Estimates for ideal, clean interfaces

We ran ML-estimated r²SCAN+rVV10 on rhombohedral Y2C (0001) on top of tetragonal WB (001) and found that its separation work is 3.6 J/m2.
We ran ML-estimated r²SCAN+rVV10 on the monazite-type LaPO4 (001)–Ca (111) interface (remark: this method failed a lab check: a work of adhesion's change between two substrates) and found that its ideal work of separation (W_sep) is 1 J/m2.
When Im-3m Nb(110) on Im-3m Na(100) is calculated with ML-estimated r²SCAN+rVV10, the separation work is 1 J/m2.
We ran ML-estimated r²SCAN+rVV10 on cubic ScAl3 (100) on top of cubic RuS2 (100) (remark: this method failed a lab check: work of separation) and found that its separation work is 2.3 J/m2.
When orthorhombic LaYO3 (100) on top of tetragonal CaHCl (001) is calculated with ML-estimated r²SCAN+rVV10, the separation work is 0.4 J/m2.
We ran ML-estimated r²SCAN+rVV10 on pyrite CuS2 (110) on top of tetragonal BaTiO3 (110) (remark: this method failed a lab check: work of separation) and found that its separation work is 1 J/m2.
When Pm-3m TmMg(100) on Pnma SrCaGe(100) is calculated with ML-estimated r²SCAN+rVV10 (remark: this method failed a lab check: work of separation), the separation work is 1.3 J/m2.
When orthorhombic RuB2 (001) on top of monoclinic SrGa4O7 (100) is calculated with ML-estimated r²SCAN+rVV10 (remark: this method failed a lab check: work of separation), the separation work is 2.5 J/m2.
We ran ML-estimated r²SCAN+rVV10 on monoclinic ZrSe3 (001) on top of rhombohedral LaAlO3 (11-20) and found that its separation work is 0.4 J/m2.
We ran ML-estimated r²SCAN+rVV10 on Cmcm NaAlF4(010) on P42/mnm TiO2(110) and found that its separation work is 0.3 J/m2.
When trigonal Ge2Sb2Te5 (0001) on top of hexagonal CdSe (10-10) is calculated with ML-estimated r²SCAN+rVV10, the separation work is 0.3 J/m2.
We ran ML-estimated r²SCAN+rVV10 on TaN (10-10) [P-6m2] on top of CsCl-type YbPd (110) and found that its separation work is 2 J/m2.
When tetragonal Nb5Se4 (110) on top of tetragonal MnPd (110) is calculated with ML-estimated r²SCAN+rVV10, the separation work is 1.8 J/m2.
We ran ML-estimated r²SCAN+rVV10 on body-centered cubic Na (100) on top of cubic YSe (100) and found that its separation work is 0.4 J/m2.
When hexagonal Ti2GaC (0001) on top of cubic RuAl (111) is calculated with ML-estimated r²SCAN+rVV10, the separation work is 5 J/m2.
We ran ML-estimated r²SCAN+rVV10 on cubic Ge (110) on top of orthorhombic Pb3O4 (100) and found that its separation work is 1.8 J/m2.
When cubic ScSe (100) on top of hexagonal ScB2 (0001) is calculated with ML-estimated r²SCAN+rVV10, the separation work is 3.3 J/m2.
When hcp Er (0001) on top of orthorhombic NiSi (111) is calculated with ML-estimated r²SCAN+rVV10, the separation work is 3.9 J/m2.
When P63/mmc Mg(0001) on P-62m Pd2Si(0001) is calculated with ML-estimated r²SCAN+rVV10, the separation work is 2.7 J/m2.
When cubic BaNbO3 (100) on top of cubic HfN (100) is calculated with ML-estimated r²SCAN+rVV10, the separation work is 1.7 J/m2.
We ran ML-estimated r²SCAN+rVV10 on P63/mcm Sc5Ge3(10-11) on Pm-3m MgAg(111) and found that its separation work is 2.1 J/m2.
We ran ML-estimated r²SCAN+rVV10 on tetragonal CuGaS2 (110) on top of cubic Mg2Si (110) and found that its separation work is 1 J/m2.
We ran ML-estimated r²SCAN+rVV10 on Al3Sc(111) on LaInO3(100) (orthorhombic perovskite structure) (remark: this method failed a lab check: a work of adhesion's change between two substrates) and found that its ideal work of separation (W_sep) is 2 J/m2.
When monoclinic TiO (201) on top of tetragonal InGaSb2 (100) [zincblende (110)] is calculated with ML-estimated r²SCAN+rVV10 (remark: this method failed a lab check: work of separation), the separation work is 1.6 J/m2.
When Fd-3m NdPt2(110) on R-3m RbNdO2(10-14) is calculated with ML-estimated r²SCAN+rVV10 (remark: this method failed a lab check: work of separation), the separation work is 1.2 J/m2.
When hexagonal Sr (10-11) on top of tetragonal LaCuOSe (100) is calculated with ML-estimated r²SCAN+rVV10 (remark: this method failed a lab check: work of separation), the separation work is 1.1 J/m2.
We ran ML-estimated r²SCAN+rVV10 on cubic TmMg (100) on top of D03 LaMg3 (111) and found that its separation work is 2 J/m2.
When orthorhombic LiC (101) on top of trigonal La2O2Se (01-11) is calculated with ML-estimated r²SCAN+rVV10, the separation work is 0.9 J/m2.
When tetragonal WSi2 (001) on top of tetragonal Y2BiO2 (001) is calculated with ML-estimated r²SCAN+rVV10, the separation work is 2.8 J/m2.
We ran ML-estimated r²SCAN+rVV10 on rhombohedral RbSmO2 (10-11) on top of rhombohedral MgAl2Se4 (0001) and found that its separation work is 0.2 J/m2.
When rhombohedral Pt3Te4 (0001) on top of monoclinic Ir4Si5 (100) is calculated with ML-estimated r²SCAN+rVV10, the separation work is 1 J/m2.
When Pnma Sb2Se3(100) on R-3m NaLuS2(10-14) is calculated with ML-estimated r²SCAN+rVV10, the separation work is 0.3 J/m2.